| Compound | Functional | Remark | Formation energy [eV/atom] |
|---|---|---|---|
| silicon zirconium boron oxide glass (Si0.55Zr0.3B0.15O1.925) | ML-r2SCAN+rVV10 | a learned potential made the glass | -3.1 |
| zirconium bismuth titanium oxide glass (Zr0.53Bi0.28Ti0.19O1.86) | ML-r2SCAN+rVV10 | a learned potential made the glass | -3.0 |
| P-Fe-B glass (36 at.% Fe and 24 at.% B, balance P) | ML-DFT-r2SCAN | a learned potential made the glass | -0.1 |
| amorphous N88Ti12 oxide | ML-r2SCAN+rVV10 | a learned potential made the glass | -1.3 |
| tin indium strontium oxide glass (Sn0.42In0.31Sr0.27O1.575) | ML-r2SCAN+rVV10 | a learned potential made the glass | -2.1 |
| silicon tungsten aluminum oxide glass (Si0.64W0.19Al0.17O2.105) | ML-r2SCAN+rVV10 | a learned potential made the glass | -2.8 |
| amorphous Ge19S69Te12 | ML-r2SCAN+rVV10 | a learned potential made the glass | -0.1 |
| tantalum hafnium indium oxide glass (Ta0.73Hf0.15In0.12O2.305) | ML-r2SCAN+rVV10 | a learned potential made the glass | -3.0 |
| tantalum lead oxide glass (Ta0.82Pb0.18O2.23) | ML-r2SCAN+rVV10 | a learned potential made the glass | -2.8 |
| amorphous Hf62Y23Al15 oxide | ML-r2SCAN+rVV10 | a learned potential made the glass | -3.7 |
| amorphous Ta59Zr36Y5 oxide | ML-r2SCAN+rVV10 | a learned potential made the glass | -3.3 |
| amorphous Te69H10N12O9 at 2.040 g/cm³ | ML-r2SCAN+rVV10 | a learned potential made the glass | 0.0 |
| amorphous Zn51Hf34In15 oxide | ML-r2SCAN+rVV10 | a learned potential made the glass | -2.5 |
| SrON glass (59.2 at.% Sr, 4.1 at.% O and 36.7 at.% N) | ML-r2SCAN+rVV10 | a learned potential made the glass | -1.0 |
| Al-La-O glass (cation ratio Al:La = 70:30) | ML-r2SCAN+rVV10 | a learned potential made the glass | -3.4 |
| tellurium aluminum tantalum tin oxide glass (Te0.62Al0.17Ta0.14Sn0.07O1.985) | ML-r2SCAN+rVV10 | a learned potential made the glass | -1.8 |
| S-Ge-Si glass (33 at.% Ge and 11 at.% Si, balance S) | ML-r2SCAN+rVV10 | a learned potential made the glass | -0.3 |
| amorphous B70Cr30 oxynitride with 74% N | ML-r2SCAN+rVV10 | a learned potential made the glass | -1.2 |
| Zr-H glass (21 at.% H, balance Zr, density 2.425 g/cm³) | ML-r2SCAN+rVV10 | a learned potential made the glass | -0.1 |
| hafnium silicon tantalum oxide glass (Hf0.7Si0.25Ta0.05O2.025) | ML-r2SCAN+rVV10 | a learned potential made the glass | -3.5 |
| Co-C-B glass (19 at.% C and 17 at.% B, balance Co) | ML-DFT-r2SCAN | a learned potential made the glass | 0.2 |
| tin indium silicon hafnium oxide glass (Sn0.69In0.18Si0.09Hf0.04O1.91) | ML-r2SCAN+rVV10 | a learned potential made the glass | -1.9 |
| amorphous Al62Zr32Si6 oxynitride with 50% N | ML-r2SCAN+rVV10 | a learned potential made the glass | -2.3 |
| amorphous Si52Sr26Y12Zr10 oxide | ML-r2SCAN+rVV10 | a learned potential made the glass | -3.3 |
| Co-Sr glass (24 at.% Sr, balance Co) | ML-DFT-r2SCAN | a learned potential made the glass | 0.1 |
| amorphous Hf41La35Si24 oxide | ML-r2SCAN+rVV10 | a learned potential made the glass | -3.6 |
| amorphous Zr82Ge11La7 oxide | ML-r2SCAN+rVV10 | a learned potential made the glass | -3.5 |
| aluminum tantalum scandium oxide glass (Al0.37Ta0.33Sc0.3O1.83) | ML-r2SCAN+rVV10 | a learned potential made the glass | -3.3 |
| amorphous Ge51Sb22Se17Te10 | ML-r2SCAN+rVV10 | a learned potential made the glass | 0.0 |
| barium niobium aluminum oxide glass (Ba0.62Nb0.32Al0.06O1.51) | ML-r2SCAN+rVV10 | a learned potential made the glass | -3.1 |
| tungsten zinc zirconium oxide glass (W0.48Zn0.33Zr0.19O2.15) | ML-r2SCAN+rVV10 | a learned potential made the glass | -2.4 |
| silicon zinc oxide glass (Si0.62Zn0.38O1.62) | ML-r2SCAN+rVV10 | a learned potential made the glass | -2.5 |